## Sc₃InSe₆ (R3, No. 146)
ML-r2SCAN results
CBM effective mass: 0.9 m0

## Rb₆Sn₂O₃Br₄ (P3̄m1, No. 164)
ML-r2SCAN results
CBM effective mass: 0.9 m0